Estimates from a network trained on simulations for possibly hypothetical materials (not first-principles results):

YSbI₆ [C2, monoclinic], I self-interstitial (Iᵢ) by ML-r²SCAN+rVV10 with HSE06 band edges (remark: further charges may be stable) -> transition level above valence band (0/-1) 1.33 eV
RbAgSe4 [P212121], Sb on Se's site by ML-r²SCAN+rVV10 with HSE06 band edges (remark: further charges may be stable) -> transition level above valence band (0/-1) 1.07 eV
Ag₂Mg₃F₈ (silver magnesium fluoride) [C2/m, monoclinic], substitutional O on the F site (O_F) by ML-r²SCAN with HSE06 band edges (remark: further charges may be stable) -> transition level above valence band (0/-1) 2.32 eV
Ca₂BiVO₆ (calcium bismuth vanadium oxide) [Cmc2₁, orthorhombic], Bi antisite on the Ca site (Bi_Ca) by ML-HSE06 (remark: further charges may be stable) -> transition level above valence band (0/-1) 3.98 eV
germanium dioxide [P3₁21, trigonal], substitutional Al on the Ge site (Al_Ge) by ML-r²SCAN with HSE06 band edges (remark: further charges may be stable) -> transition level above valence band (0/-1) 2.15 eV
Ge5Si11 [Cm], N on Ge's site by ML-DD-RSH-CAM (remark: further charges may be stable) -> transition level above valence band (0/-1) 0.69 eV
Ag₂MgGeSe₄ [I4̄2m, tetragonal], vacant Ag site (Va_Ag) by ML-r²SCAN+rVV10 with HSE06 band edges (remark: further charges may be stable) -> transition level above valence band (0/-1) 0.08 eV
anticotunnite lithium oxide, substitutional N on the O site (N_O) by ML-HSE06 (remark: further charges may be stable) -> transition level above valence band (0/-1) 2.46 eV
silver aluminum sulfide [I4̄2d, tetragonal], substitutional As on the S site (As_S) by ML-r²SCAN with HSE06 band edges (remark: further charges may be stable) -> transition level above valence band (0/-1) 1.70 eV
FrLiAl5InS10 [P63/mmc], Fr on Al's site by ML-DD-RSH-CAM (remark: further charges may be stable) -> transition level above valence band (0/-1) 1.61 eV
Ti₂Pt₂SnSi (titanium platinum tin silicide) [Pm, monoclinic], substitutional B on the Si site (B_Si) by ML-HSE06 (remark: further charges may be stable) -> transition level above valence band (0/-1) 0.09 eV
ZrS3 [Cmcm], N on S's site by ML-r²SCAN+rVV10 with HSE06 band edges (remark: further charges may be stable) -> transition level above valence band (0/-1) 1.09 eV
lead diselenide [Pa3̄, cubic], interstitial H atom (Hᵢ) by ML-HSE06 (remark: further charges may be stable) -> transition level above valence band (0/-1) 0.00 eV
Sr₂GaNbO₆ (strontium gallium niobium oxide) [I4/m, tetragonal], substitutional Mn on the Nb site (Mn_Nb) by ML-HSE06 (remark: further charges may be stable) -> transition level above valence band (0/-1) 0.89 eV
Ge(WO₃)₂ [Pa3̄, cubic], substitutional Al on the Ge site (Al_Ge) by ML-DD-RSH-CAM (remark: further charges may be stable) -> transition level above valence band (0/-1) 2.03 eV
BaMg(CO3)2 [R-3c], O vacancy by ML-r²SCAN with HSE06 band edges (remark: further charges may be stable) -> transition level above valence band (0/-1) 5.32 eV
ZrTeSe₂ [Pnma, orthorhombic], Te antisite on the Se site (Te_Se) by ML-DD-RSH-CAM (remark: further charges may be stable) -> transition level above valence band (0/-1) 0.90 eV
majindeite (Mg₂Mo₃O₈), interstitial H atom (Hᵢ) by ML-r²SCAN with HSE06 band edges (remark: further charges may be stable) -> transition level above valence band (0/-1) 2.71 eV
MgS [F-43m], Cu on Mg's site by ML-r²SCAN with HSE06 band edges (remark: further charges may be stable) -> transition level above valence band (0/-1) 2.20 eV
BeIn2Te4 [I-4], Te vacancy by ML-HSE06 (remark: further charges may be stable) -> transition level above valence band (0/-1) 1.42 eV
KNaSe [Pnma], I on Se's site by ML-HSE06 (remark: further charges may be stable) -> transition level above valence band (0/-1) 3.46 eV
Cu₂Ga₂Se₃S [C2, monoclinic], substitutional Ni on the Ga site (Ni_Ga) by ML-r²SCAN with HSE06 band edges (remark: further charges may be stable) -> transition level above valence band (0/-1) 0.49 eV
USc₆C₆ (uranium scandium carbide) [P1, triclinic], substitutional Ta on the U site (Ta_U) by ML-DD-RSH-CAM (remark: further charges may be stable) -> transition level above valence band (0/-1) 0.15 eV
Cu₂MgSiSe₃S [Cm, monoclinic], vacant Cu site (Va_Cu) by ML-HSE06 (remark: further charges may be stable) -> transition level above valence band (0/-1) 0.11 eV
double perovskite barium indium tantalate, substitutional Hg on the Ba site (Hg_Ba) by ML-DD-RSH-CAM (remark: further charges may be stable) -> transition level above valence band (0/-1) 4.26 eV
Mg2InAsN4 [Pmn21], Mg on In's site by ML-HSE06 (remark: further charges may be stable) -> transition level above valence band (0/-1) 0.49 eV
Ga₅P₃Se₃ [Pmm2, orthorhombic], substitutional Y on the Se site (Y_Se) by ML-HSE06 (remark: further charges may be stable) -> transition level above valence band (0/-1) 1.03 eV
melilite-type Ba₂MgGe₂O₇, substitutional Al on the Ge site (Al_Ge) by ML-r²SCAN with HSE06 band edges (remark: further charges may be stable) -> transition level above valence band (0/-1) 1.70 eV
NaLaTa₂O₇ (sodium lanthanum tantalum oxide) [I4̄m2, tetragonal], substitutional Al on the Ta site (Al_Ta) by ML-DD-RSH-CAM (remark: further charges may be stable) -> transition level above valence band (0/-1) 2.03 eV
MgCd₇O₈ (magnesium cadmium oxide) [P3m1, trigonal], substitutional Sn on the Cd site (Sn_Cd) by ML-r²SCAN with HSE06 band edges (remark: further charges may be stable) -> transition level above valence band (0/-1) 2.17 eV
GaS [P63/mmc], P on S's site by ML-HSE06 (remark: further charges may be stable) -> transition level above valence band (0/-1) 0.51 eV
KHF2 [I4/mcm], interstitial Pd by ML-DD-RSH-CAM (remark: further charges may be stable) -> transition level above valence band (0/-1) 9.34 eV